Na3Rb2PuO6 (C2/m)
functional: ML-r2SCAN shifted to the HSE06 gap
linear absorption coefficient (direct transitions, 589 nm): 0.0 per μm

CuPt4U (F-43m)
functional: ML-r²SCAN
root mean square (RMS) electron velocity on the Fermi surface: 2.92 ×10⁵ m/s